Rough figures, taken from calculations and perturbed at random

crystal  space group  case  functional  remark  result
c-BN  -  O atom occupying a N lattice site next to a Si atom occupying a B lattice site (O_N–Si_B)  approximate HSE06  -  complex binding energy for O_N′ + Si_B• ⇌ (O_N–Si_B)× (positive means attraction) 1.84 eV
zinc blende GaAs  F-43m  Ga vacancy defect next to a Li interstitial defect (Vac_Ga–Li_i)  approximate HSE06  the atom fills the vacancy; v_Ga can rearrange into a lower defect  complex binding energy for neutral pair from neutral constituents (positive means attraction) 2.14 eV